* Bi₂Ge₂O₅ (P3̄m1): ML-r2SCAN+rVV10 Drude plasma frequency 2.27 eV
* Sr5Y10Hf2Zr3Zn5 (P1): ML-r²SCAN Drude plasma frequency 1.31 eV
* Sc2ZrCuO (P4/mmm): ML-r²SCAN Drude plasma frequency 3.40 eV
* ErRh₃Zn₂ (P3̄m1): ML-r²SCAN Drude plasma frequency 4.62 eV
* Ca3Zr3CdCuRh2 (Pmmn): ML-r²SCAN Drude plasma frequency 2.53 eV
* Sr16Al16PAu7 (C2/m): ML-r²SCAN Drude plasma frequency 2.04 eV
* SrPd4Cd2 (I4/mmm): ML-r²SCAN Drude plasma frequency 4.36 eV
* Ba₂FeAuN (P4/mmm): ML-r²SCAN Drude plasma frequency 2.61 eV
* BaNdMn₄Si₄ (P1): ML-r²SCAN Drude plasma frequency 1.19 eV
* ordered Mg₀.₅Zn₁.₅Au (P6/mmm): ML-r²SCAN Drude plasma frequency 6.88 eV
* ScPd₅Sb (P4/mmm): ML-r²SCAN Drude plasma frequency 3.07 eV
* Sr₃AgAu₂ (Cmmm): ML-r²SCAN Drude plasma frequency 5.42 eV
* WAlSi (Fdd2): ML-r²SCAN Drude plasma frequency 3.55 eV
* SrAg₇Zn₅ (Imm2): ML-r²SCAN Drude plasma frequency 5.58 eV
* Ca₅Au₂Si (I4/mcm): ML-r²SCAN Drude plasma frequency 2.25 eV
* DyPd₂B₂N (I4/mmm): ML-r²SCAN Drude plasma frequency 5.07 eV
* MgNiPdIn (F-43m): ML-r²SCAN Drude plasma frequency 7.15 eV
* ordered Mg₂Sb₀.₅P₀.₅Ir (I4/mcm): ML-r²SCAN Drude plasma frequency 3.55 eV
* Sr6SnGe2 (Immm): ML-r²SCAN Drude plasma frequency 1.24 eV
* MgPdNaGe (F4̄3m): ML-r²SCAN Drude plasma frequency 6.22 eV
* La₂Ga₂Si (Cmcm): ML-r²SCAN Drude plasma frequency 2.66 eV
* TmOs2 (P63/mmc): ML-r²SCAN Drude plasma frequency 4.03 eV
* LaSc₂Pd₂ (I4/mmm): ML-r²SCAN Drude plasma frequency 3.38 eV
* CrNi₆Ga (P6̄m2): ML-r²SCAN Drude plasma frequency 2.62 eV
* Ca₃Ta₈Zn₅Ir₁₃ (Imma): ML-r²SCAN Drude plasma frequency 2.67 eV
* CaMg₅In₆ (P3̄m1): ML-r²SCAN Drude plasma frequency 6.78 eV
* ScCu4Ir6 (P63/mmc): ML-r²SCAN Drude plasma frequency 3.51 eV
* LaRu₂C₂ (Fddd): ML-r²SCAN Drude plasma frequency 3.41 eV
* NbIr2B2 (Imm2): ML-r²SCAN Drude plasma frequency 4.83 eV
* Sr₁₂HfV₁₀O₃₃ (Imm2): ML-r2SCAN+U Drude plasma frequency 1.74 eV
* La₃Pt₂Pd₄ (C2/m): ML-r²SCAN Drude plasma frequency 3.11 eV
* AgTa₄Se₆Te₂ (C2/m): ML-r2SCAN+rVV10 Drude plasma frequency 2.21 eV